Estimates for ideal, clean interfaces

Formula, Functional, Work of separation [J/m²]
hexagonal Zr(0001) with an orthorhombic Cu3Sn(021) overlayer, estimated r2SCAN+rVV10, 3.16
tetragonal Cr5B3(101) with a hexagonal Mg(0001) overlayer, estimated r2SCAN+rVV10, 2.95